Estimated by a model fitted to DFT

estimated HSE06 gives Ag on Si's site next to B on C's site in 3C-SiC [F-43m] an association energy (positive if bound) for Ag_Si (q = 0) + B_C (q = -1) ⇌ (Ag_Si–B_C) (q = -1) of 1.32 eV.
ML-predicted HSE06 gives interstitial Be next to interstitial H in theta-Al2O3 [C2/m] (remark: shallow levels aren't counted) an E_CBM - E(+1/-1) of 0.67 eV.